Estimates, from a fitted model

Columns: ML-estimated thermal conductivity [W/(m K)]; ML-estimated tensile modulus [GPa]; ML-estimated enthalpy of formation [eV/atom]; ML-estimated incompressibility [GPa]; ML-estimated highest zone-centre phonon frequency [meV]
CuCr₀.₁₇Sn₁.₈₃S₄ (copper chromium tin sulfide) is 1.21 64 -0.51 60 44
Na₁₀Be₃Sn₅As₁₂ (sodium beryllium tin arsenide) is 1.55 44 -0.41 33.4 64
V₂YN₄Cl (P42₁2) is 5.5 130 -1.23 99 120
ZnIn₁.₈Ga₀.₂S₄ (zinc indium gallium sulfide) is 3.07 66 -0.83 63 47
YPtP (yttrium platinum phosphide) is 13.4 150 -1.40 134 38
ErCrWO₆ (erbium chromium tungsten oxide) is 2.75 220 -2.79 167 110
yttrium zirconate is 2.21 230 -3.84 167 97
Cu₃In₂BeCs₆O₁₀ is 1.18 51 -1.58 49.2 100
RuLi₃I₃Br₃ is 0.83 17 -1.05 14.8 42
Mn₂SnSb₂ (manganese tin antimonide) is 5.5 68 -0.14 42.6 23
Mn₃N₄ (manganese nitride) (I4̄3d) is 11.9 150 -0.14 112 110
MgGeN3 is 12.1 220 -0.41 135 130
KB3H2O5F2 is 1.80 44 -2.40 24.5 320
intermetallic Zn₂TiBi₂ is 2.05 71 -0.16 55 33
CeCa₄Sb₁₂ (cerium calcium antimonide) is 5.1 63 -0.65 43.2 25
Cd0.97Ga0.03O is 6.2 120 -1.35 145 44